amorphous indium tin zinc tungsten oxide (Sn/(In+Sn+Zn+W) = 0.29, Zn/(In+Sn+Zn+W) = 0.22, W/(In+Sn+Zn+W) = 0.18) | ML-r2SCAN+rVV10 (remark: a learned potential made the glass) | modulus of elasticity 96 GPa
amorphous silicon tungsten oxide (W/(Si+W) = 0.34) | ML-r2SCAN+rVV10 (remark: a learned potential made the glass) | modulus of elasticity 47.6 GPa